Estimates, from a fitted model

# ML-estimated band gap [electron volts]; ML-estimated atomic volume [Å^3]; ML-estimated Debye temperature [kelvin]; ML-estimated enthalpy of formation [eV atom⁻¹]
Co₂.₇Ni₀.₃O₄ = 1.4, 9.40, 510, -1.33
HfTe₀.₁Se₁.₉ = 1.0, 25.2, 194, -1.45
Co₀.₈Cr₀.₂CuSe₂ = 0.22, 18.62, 240, -0.36
Rb₃S₂Tl = 2.2, 35.4, 135, -1.02
AsCdS₃Tl = 2.2, 24.7, 172, -0.43
BaHfN₁.₉₈S₀.₀₂ = 2.1, 17.83, 285, -1.54
La₂V₂IO₆.₇₅Se₂.₂₅ = 2.1, 18.36, 277, -2.45
Ba₂ScTe₅Y = 1.1, 34.4, 193, -1.75
CaGa₂S₆Si = 3.6, 21.4, 309, -1.24
In₀.₉₄As₀.₀₆Te = 0.66, 31.3, 166, -0.39
CdLi₂S₈Sn₃ = 2.0, 21.4, 267, -0.79
Tl₅.₅₂Cs₀.₄₈SeI₄ = 2.0, 38.1, 94.1, -0.65
P2₁/c Ca₂LaO₆V = 3.1, 14.20, 431, -3.26
In2FeS2.07Se1.93 = 1.2, 24.4, 208, -0.65
Na₀.₉₂Li₀.₀₈V₂O₅ = 0.9, 12.29, 435, -2.45
Zn0.63Sr0.37O = 3.8, 13.27, 412, -2.28